Approximate values from a learned model

ML-r²SCAN+rVV10 with HSE06 band edges run on Ba₂GeSe₅ in P2₁/c, vacancy on the Ba sublattice, in the growth that favours it most (remark: further charges may be stable) finished: energy of formation for net charge 0 with the electron chemical potential at the VBM = 1.79 eV